ZrPdS₅ (space group #123) by ML-DFT-r2SCAN -> ΔEf -0.79 eV per atom
SrAg₉Zn₂ (space group #141) by ML-DFT-PBEsol -> ΔEf -0.11 eV per atom